Surrogate-model predictions

hexagonal Ti(10-10)/hexagonal HfB2(10-11) interface; ML-predicted r2SCAN+rVV10; work per unit area to separate the interface into two free surfaces: 4.87 J/m2